Values estimated by a neural network for possibly hypothetical materials:

[ML-DFT-r2SCAN] Ru(Ir) alloy at 600 K: free energy of segregation to grain boundaries = -0.2 eV
[ML-r2SCAN+rVV10] cubic Ga4InAl3 intermetallic (P-43m, no. 215): mean linear thermal expansion at 300 K = 19 ppm/K